| Compound | Symmetry | Theory | ρ(300 K) [μΩ·cm] |
|---|---|---|---|
| SrPt4Si12 | #123 | ML-r²SCAN | 52 |
| Cu3Sn | #194 | ML-r²SCAN | 6.9 |
| Sr2RuO3 | #71 | ML-r²SCAN | 21.9 |
| K6AlAs2 | #72 | ML-r²SCAN | 28.9 |
| Cu2Ge3 | #164 | ML-r²SCAN | 17.5 |
| Sc6Ti5B15 | #164 | ML-r²SCAN | 21.4 |
| LuBa4Al8 | #139 | ML-GGA-PBEsol | 59 |
| Ta3W | Fm-3m | ML-PBEsol with spin–orbit coupling | 9.6 |
| RuRh3Fe16Al4 | #215 | ML-GGA-PBEsol | 36.5 |
| MgPd6Te | #123 | ML-r²SCAN | 30.4 |
| TbCoGe | #62 | ML-r²SCAN | 103 |
| Hf5B6 | #65 | ML-r²SCAN | 18.6 |
| AgSbTe | #198 | ML-PBEsol with spin–orbit coupling | 50 |
| ThMgPd | P-62m | ML-r²SCAN | 54 |
| scandium monophosphide (ScP) | #225 | ML-r²SCAN | 16.6 |
| Ca2ScPt7Ge3 | I-4m2 | ML-r²SCAN | 41.6 |